Approximate values from a learned model for possibly hypothetical materials (not first-principles results)

ML-r2SCAN+rVV10 run on AuNa3Te2 (space group R-3c) finished: predicted band gap = 2.2 eV